Task: estimate the ML-r2SCAN+rVV10 with HSE06 band edges result for β-NaFeO2-type LiGaO₂ (010) with a CuZn (110) overlayer.
Answer: electron barrier 1.66 eV

Q: What does ML-r2SCAN+rVV10 with HSE06 band edges give for Pb(001) on BaSO4(001) (baryte structure)?
A: The electron barrier is 4.00 eV.

Task: estimate the ML-r2SCAN+rVV10 with HSE06 band edges result for lithiophosphate-type Li₃PO₄ (010) with a Ti (0001) overlayer.
Answer: electron barrier 2.95 eV

Task: estimate the ML-r2SCAN+rVV10 with HSE06 band edges result for TiN(001) on Y2SiO5(−111) (X2 oxyorthosilicate structure).
Answer: electron barrier 2.01 eV

Q: What does ML-r2SCAN+rVV10 with HSE06 band edges give for sinoite-type Si₂N₂O (110) with a K (110) overlayer?
A: The electron barrier is 3.06 eV.

Task: estimate the ML-r2SCAN+rVV10 with HSE06 band edges result for rock salt-type MgO (110) with a Pb (001) overlayer.
Answer: electron barrier 3.21 eV

Task: estimate the ML-r2SCAN+rVV10 with HSE06 band edges result for scheelite-type SrMoO₄ (112) with a Mo (110) overlayer.
Answer: electron barrier 0.79 eV

Q: What does ML-r2SCAN+rVV10 with HSE06 band edges give for Sc(0001) on AlN(10−10) (wurtzite structure)?
A: The electron barrier is 2.32 eV.

Task: estimate the ML-r2SCAN+rVV10 with HSE06 band edges result for rhombohedral oxyfluoride-type YOF (0001) with a Cr (110) overlayer.
Answer: electron barrier 2.37 eV

Task: estimate the ML-r2SCAN+rVV10 with HSE06 band edges result for Ti-terminated orthorhombic perovskite-type CaTiO₃ (010) with a CuPd (110) overlayer.
Answer: electron barrier 0.72 eV

Q: What does ML-r2SCAN+rVV10 with HSE06 band edges give for In₂O₃ (11−20) (corundum type) with an Al (001) overlayer?
A: The electron barrier is -0.74 eV.

Task: estimate the ML-r2SCAN+rVV10 with HSE06 band edges result for X1 oxyorthosilicate-type La₂SiO₅ (−101) with a TiN (001) overlayer.
Answer: electron barrier 1.77 eV